Q: What does ML-DFT-HSE06 give for Sc2NCl in R-3m?
A: The predicted band gap is 0.00 eV.

Task: estimate the ML-DFT-HSE06 result for Ba2 Cu2 Hf1 S5 in No. 12.
Answer: predicted band gap 1.00 eV